These calculated values have been blurred a little, so none is exact.

In the approximate r2SCAN meta-GGA description of diffusion of the Cr_{W}-V_{W} complex in bcc tungsten (remark: The final single points moved r2SCAN's barrier by +0.25 eV, so it depends on the k-points, or on which electronic state a run finds), the energy of the highest-lying transition state in which the impurity atom moves is 1.23 eV.
For the CdS/Zn₀.₈₁₂₅Mg₀.₁₈₇₅S₀.₃₇₅Te₀.₆₂₅ interface on InP(001), we find the approximate HSE06+SOC ΔE_c (Zn₀.₈₁₂₅Mg₀.₁₈₇₅S₀.₃₇₅Te₀.₆₂₅ relative to CdS) to be 1.12 eV.
In this work, the E_a for diffusion for diffusion of the Ag_{Ir}-V_{Ir} complex in fcc iridium at the approximate r2SCAN meta-GGA level is about 4.22 eV.
Applied to a Se-on-S substitution next to a Mo vacancy in molybdenite (molybdenum disulfide) (P6₃/mmc, No. 194), approximate HSE06 hybrid DFT gives the E_bind (positive = bound) for neutral pair from neutral constituents as about 0.42 eV.
As for the GaAs₁₋ₓSbₓ (x = 0.75)/InₓGa₁₋ₓAs (x = 0.75) interface on InP(001), the ΔE_c (In₀.₇₅Ga₀.₂₅As relative to GaAs₀.₂₅Sb₀.₇₅) with approximate HSE06+SOC comes out at -0.6 eV.
Q: What is the approximate r2SCAN+rVV10 with HSE06 band edges n-type Schottky barrier for a film of Nb₂AlC(0001) [P6₃/mmc] on Cu₂ZnGeSe₄(101) [I4̄2m] (remark: this method failed a lab check: a barrier's change between two metals on one substrate)? A: about -0.35 eV.
Here the ΔE_c (InGaSb₂ relative to AgInS₂) for an InGaSb₂(100) [P4̄m2] [zincblende (110)]/AgInS₂(101) [I4̄2d] stack is given by approximate r2SCAN+rVV10 with HSE06 band edges as about -0.8 eV.
The approximate r2SCAN meta-GGA number for the per-defect segregation energy of a Σ17(223) grain boundary in Ir with C in hole 3 and N for its roomy atom and P for its tight atom is -1.2 eV.
